Surrogate-model predictions

Q: What does ML-estimated r²SCAN+rVV10 give for a Pt2B(10-10)/TaN(11-20) (P-6m2) stack?
A: The interfacial work of separation is 4.35 J m⁻².